Surrogate-model predictions

1. P6/mmm LaGa2(10-12) on Im-3m Nb(110): ML-predicted r2SCAN+rVV10 work of interfacial separation 2.72 J m-2
2. VNi₃(112) [I4/mmm] deposited on Sr(0001) [P6₃/mmc]: ML-predicted r2SCAN+rVV10 work of interfacial separation 2.38 J m-2
3. V(110) on VN(110) (rock salt structure): ML-predicted r2SCAN+rVV10 (remark: this method has passed no lab check, and failed one on pairs that react) work of separation (WoS) 5.3 J m-2
4. Ta₂O₅(111) [C2/c] deposited on CaGe₂O₅(010) [P-1]: ML-predicted r2SCAN+rVV10 work of interfacial separation 1.37 J m-2
5. NbTe₂(10-1) [C2/m] deposited on Ho₂O₂Se(01-11) [P-3m1]: ML-predicted r2SCAN+rVV10 (remark: this method failed a lab check: work of separation) work of interfacial separation 0.56 J m-2
6. PrN(100) [Fm-3m] deposited on Zr₃GeO₈(001) [I-42m]: ML-predicted r2SCAN+rVV10 work of interfacial separation 1.64 J m-2
7. ZrPtGe(100) [Pnma] deposited on SmSF(001) [P4/nmm]: ML-predicted r2SCAN+rVV10 (remark: this method failed a lab check: work of separation) work of interfacial separation 2.36 J m-2
8. P63/mmc Ho(0001) on Pm-3m HfRu(110): ML-predicted r2SCAN+rVV10 work of interfacial separation 3.36 J m-2